Machine-learning estimates, not calculations

ML-HSE06 run on zinc-blende GaP in F-43m, Ge on Ga's site next to Te on P's site (remark: shallow levels aren't counted) finished: transition level (0/+2) above Ev = 2.04 eV
ML-predicted HSE06 run on cubic Y2O3 in Ia-3, Ca on Y's site next to Na on Y's site (remark: shallow levels aren't counted) finished: triple acceptor level (-3/-2) above Ev = 1.55 eV
surrogate HSE06 run on m-HfO2, Se–Ca complex (Se_O–Ca_Hf) (remark: shallow levels aren't counted) finished: transition level (+4/+6) above Ev = 0.39 eV
estimated HSE06 run on anatase (TiO2), C–Si complex (C_i–Si_Ti) (remark: shallow levels aren't counted) finished: double donor level (+1/+2) above Ev = 3.52 eV
ML-HSE06 run on 4H-SiC, S–Mg complex (S_C–Mg_Si) (remark: shallow levels aren't counted) finished: donor level (0/+1) above Ev = 0.34 eV
ML-predicted HSE06 run on alpha-Al2O3 in R-3c, No. 167, Co–Mg complex (Co_i–Mg_Al) (remark: shallow levels aren't counted) finished: acceptor level (-1/0) above Ev = 7.12 eV
ML-estimated HSE06 run on wurtzite GaN in P63mc, Ba on Ga's site next to interstitial Mn (remark: shallow levels aren't counted) finished: acceptor level (-1/0) above Ev = 2.92 eV
ML-predicted HSE06 run on β-Ga2O3 in C2/m, As on Ga's site next to In on Ga's site (remark: shallow levels aren't counted) finished: transition level (0/+2) above Ev = 2.89 eV